# Surrogate-model predictions for possibly hypothetical materials (not calculations)

When a dilute W solute in Bi (R-3m) is calculated with ML-r²SCAN+rVV10, the enthalpy of dissolution of the solute from its elemental form is 4.0 eV. We ran ML-DFT-r2SCAN on Al in dilute solid solution in platinum (Fm3̄m, no. 225) and found that its enthalpy of dissolution of the solute from its elemental form is -3.0 eV.